Compound	Space group	System	Theory	Remark	E_f(q = +2, EF = E_VBM) [eV]
Mg3CdS4	P-43m	interstitial S, in the growth that favours it most	ML-r²SCAN+rVV10 with HSE06 band edges	further charges may be stable	0.59